Within ML-r2SCAN+rVV10, CsCdSb [P4/nmm] is found to have a formation energy of -0.5 eV per atom. Within ML-r2SCAN+rVV10, a (11-21)-oriented surface of Bi3 Sn5 Zr10 [P-62m, #189] is found to have a surface energy of 1.5 J/m². Within ML-r2SCAN+rVV10, Al2 Cd1 N4 Sn1 [Pc, #7] is found to have an estimated band gap of 1.8 eV. the interface between crystalline TaZrC2 and amorphous HfSiO4, interfacial oxygen 2 nm⁻² was studied in ML-r2SCAN (remark: a learned potential made the glass; this method failed a lab check), where its effective work function equals 5.4 eV. the interface between crystalline HfMoC2 and amorphous HfO2 was studied in ML-r2SCAN (remark: a learned potential made the glass), where its unrelaxed work of separation equals 2.0 J/m². AgPaSiO5 [C2/c] was studied in ML-r2SCAN (remark: without LO-TO splitting), where its highest zone-center phonon equals 981 cm⁻¹. Al3 Ni2 Y6 Zn3 [C2/m, #12] was studied in ML-r2SCAN, where its formation energy equals -0.4 eV per atom. Within ML-HSE06+SOC, the CdSSe (Se fraction 0.375)/AlAsP (P fraction 0.5625) heterojunction, pseudomorphic on GaAs0.5P0.5(001) (remark: this method failed a lab check) is found to have a hole barrier from the first layer into the second of -0.3 eV. Within an ML model of a dielectric-dependent hybrid+SOC, β-Al1.25In0.25Ga0.5O3/β-Al1.25In0.5Ga0.25O3 on β-Ga2O3(001) (remark: this method failed a lab check) is found to have a hole barrier from the first layer into the second of -0.1 eV. Within ML-r2SCAN, silicon yttrium tantalum oxide glass (Y/(Si+Y+Ta) = 0.36, Ta/(Si+Y+Ta) = 0.25) (remark: a learned potential made the glass) is found to have a static dielectric constant of 12. amorphous Ti0.9N0.1O1.95 on a 4H-SiC substrate was studied in ML-r2SCAN with hybrid band edges (remark: a learned potential made the glass; this method failed a lab check), where its electron barrier equals -0.4 eV. Within ML-r2SCAN, Al2 O6 V1 Zn1 [P1, #1] is found to have a mean linear thermal expansion at 300 K of 7 ppm/K. Within ML-r2SCAN+rVV10, a (110)-oriented surface of Ag1 In1 S3 Zn1 [I-42d, #122] is found to have a surface energy of 0.6 J/m². Within ML-r2SCAN+rVV10 with HSE06 band edges, a MgAs4(101)/GeAsSe(001) junction is found to have a valence offset (film less substrate) of 1.0 eV. Within ML-r2SCAN, Cu2ZnF8 [P21/c] (remark: without LO-TO splitting) is found to have a highest zone-center phonon of 679 cm⁻¹. Within ML-r2SCAN+rVV10 with HSE06 band edges, CoPt(100) on a tetragonal PbTiO3(100) substrate (remark: this method failed a lab check) is found to have an electron barrier of 0.6 eV. Within ML-r2SCAN, LaRhIrIn5 [Imm2] is found to have a formation energy of -0.5 eV per atom. glassy Fe–Ga–P (75 at.% Fe, 6 at.% Ga and 19 at.% P) was studied in ML-r2SCAN (remark: a learned potential made the glass), where its density equals 7.2 g/cm³. Within ML-r2SCAN and r2SCAN+rVV10, Se6 Sn1 Ti2 [C2/c, #15] is found to have a static dielectric constant of 28. H18 K4 Li2 Mg3 Sr3 [P-3m1, #164] was studied in ML-r2SCAN, where its estimated band gap equals 3.1 eV. Within ML-r2SCAN, Na4K3Ti9N16 [P1] is found to have a formation energy of -1.2 eV per atom. A N-for-Te substitution in marcasite-type osmium ditelluride was studied in ML-HSE06 (remark: further charges may be stable), where its transition level above valence band (0/-1) equals 0.7 eV. Within ML-r2SCAN with hybrid band edges, amorphous B2Ba2O5 on a monolayer WS2 substrate (remark: a learned potential made the glass; this method failed a lab check) is found to have an electron barrier of 3.3 eV. Within ML-r2SCAN+rVV10 with HSE06 band edges, a Ca3VN3(001)/MoSe2(0001) junction, coincidence cell 2 is found to have a valence offset (film less substrate) of 0.2 eV.